Surrogate-model predictions

ML-r2SCAN+rVV10 gives ScPt(111) on top of Bi₂Ru₂O₇(111) a work of separation of 3.55 J/m².